Estimates, from a fitted model

Columns: ML-estimated ionization energy [eV]; ML-estimated enthalpy of formation [eV/atom]; ML-estimated band gap [eV]; ML-estimated Debye θ [K]; ML-estimated volume modulus [GPa]
GeTe0.23Se0.77 | 4.94 -0.25 0.73 210 37
Cu1.85Li0.15SnS3 | 5.47 -0.48 1.02 280 65
Li3BiS3 | 5.85 -1.06 1.99 260 31
Li0.7Ag0.3InSe2 [Pna21] | 6.30 -0.81 1.94 210 37
CH5N2SnCl3 | 6.83 -0.49 3.42 200 11
CsLi2Sb | 2.77 -0.64 1.40 190 17
orthorhombic calcium metaplumbate | 7.10 -1.98 2.12 390 130
Li3YS3 | 5.93 -1.86 3.48 420 48
TaSnH6C2Cl5 | 7.33 -0.64 3.29 160 10
germanium monoxide [Pnma] | 5.94 -1.38 2.36 350 44
DyHIBr3 | 7.47 -1.43 4.07 120 14
Cs3P | 1.82 -0.39 1.05 110 14
Nb1.07S1.4O0.6 | 5.88 -1.61 0.59 310 71
Tl3Sb2I9 | 5.97 -0.45 1.92 110 15
LuInBr4S | 7.29 -1.53 3.20 130 19
BaMn2Te2 | 4.51 -0.92 0.92 190 36
LiCdAu3C6N6 | 7.27 0.27 3.53 180 21
ZnSiSb2 | 5.05 -0.06 1.18 280 59
BaGa2Te4 | 5.69 -0.92 1.41 170 24
HgBSO | 6.76 -1.18 2.81 170 29
Te2As [C2/m] | 4.79 0.00 0.55 170 30
Na2SiSb2 | 4.13 -0.30 0.98 190 25
K3GaAs2 | 2.77 -0.58 1.12 200 20
K6ZnSn4As8 | 3.83 -0.47 1.05 210 26